amorphous Fe51P19Si16W14
functional: ML-r2SCAN meta-GGA
remark: a learned potential made the glass
ΔE_f: -0.08 eV/atom

amorphous Si48Y44La8 oxide
functional: ML-r2SCAN+rVV10
remark: a learned potential made the glass
ΔE_f: -3.46 eV/atom